formula	symmetry	method	hole eff. mass [mₑ]
BaSnTe2	R-3m, #166	ML-r2SCAN+rVV10	0.61
BaSrHgAsP	F-43m, #216	ML-r2SCAN+rVV10	0.40